# Surrogate-model predictions for real and hypothetical materials

MgCl$_{2}$(0001) with a Xe(111) overlayer
functional: ML-r²SCAN+rVV10 with HSE06 band edges
valence offset (film less substrate): 1.04 eV